Estimated by a model fitted to DFT

* bulk hexagonal BN, interstitial La with charge +1: ML-estimated r2SCAN migration energy 0.47 eV